Machine-learning estimates, not calculations

Within estimated HSE06, Sn on the C site beside Ru at a C site in zinc-blende SiC (remark: shallow levels aren't counted) is found to have a transition level for +3/+2 relative to the VBM of 0.78 eV.
A Mg atom occupying a Hf site next to an O_i interstitial in monoclinic HfO2 (P21/c) was studied in ML-HSE06, where its binding energy (Fermi level at the conduction band's bottom) equals -0.52 eV.
Co at an interstitial site and the Ni_i defect on neighbouring sites in diamond cubic Si (Fd-3m) was studied in ML-predicted HSE06 (remark: shallow levels aren't counted), where its +1/0 ionization level above the VBM equals 1.02 eV.
The Mg_Be-Cr_i pair in bromellite (BeO) was studied in ML-estimated HSE06 (remark: shallow levels aren't counted), where its 0/-1 level, VBM-referenced equals 8.05 eV.
Within ML-estimated HSE06, Mg at a site normally held by Zr as a nearest neighbour of one Y atom in place of a host Zr atom in monoclinic ZrO2 is found to have a binding energy for E_F pinned at the conduction band's bottom of -0.25 eV.
Br on N's site next to Y on Si's site in β-Si3N4 was studied in estimated HSE06 (remark: shallow levels aren't counted), where its transition level above valence band (+1/-1) equals 3.94 eV.
Within estimated HSE06, Li on Sc's site next to interstitial H in bixbyite Sc2O3 is found to have a fixed-charge binding energy (q = -1) of 1.23 eV.
Within ML-estimated HSE06, a complex of substitutional calcium on the gallium sublattice and tin on the gallium site in β-Ga2O3 is found to have a charge-conserving binding energy for Ca_Ga(-1) + Sn_Ga(+1) → Ca_Ga–Sn_Ga(0) of 0.42 eV.
The Si_Y-N_i complex in cubic Y2O3 (Ia-3) was studied in ML-HSE06, where its pair binding energy (Si_Y(+2) + N_i(+3) → Si_Y–N_i(+5)) equals 0.61 eV.
A complex of Al in place of one Hf atom and a vacant Hf site in hafnon, HfSiO4 was studied in ML-predicted HSE06 (remark: shallow levels aren't counted), where its E_C − ε(0/-1) equals 5.94 eV.
Within ML-HSE06, a complex of a single La vacancy and a single La vacancy at nearest-neighbour separation in rhombohedral LaAlO3 is found to have a binding energy of the -6 complex of -1.33 eV.
Within ML-estimated HSE06, a Ga vacancy beside Y in place of one Ga atom in wurtzite GaN (P63mc) is found to have a pair binding energy (Y_Ga(0) + v_Ga(0) → Y_Ga–v_Ga(0)) of 0.57 eV.
Within ML-predicted HSE06, mobile interstitial Y in the +3 charge state in α-Al2O3 is found to have a migration enthalpy of 3.84 eV.
A complex of Y substituting for Si and interstitial Be at nearest-neighbour separation in α-quartz SiO2 was studied in ML-HSE06 (remark: shallow levels aren't counted), where its ε(+2/+1) − E_V equals 0.1 eV.
Mg replacing an In atom next to substitutional Sn on the In sublattice in InGaZnO4 (P2/m) (an ordered alloy) was studied in ML-HSE06 (remark: shallow levels aren't counted), where its +1/0 thermodynamic level (from VBM) equals 0.14 eV.
A single Cr interstitial adjacent to P on the O sublattice in Hf0.5Zr0.5O2 in hafnia's polar orthorhombic form, with Hf and Zr in alternate (001) planes was studied in estimated HSE06 (remark: shallow levels aren't counted), where its transition level above valence band (-1/-2) equals 5.14 eV.